Within ML-r2SCAN+rVV10, the rhombohedral magnesium titanate (01-12)/indium monoselenide (0001) [P6_3/mmc] interface (remark: this method failed a lab check) is found to have a work of separation of 0.3 J/m².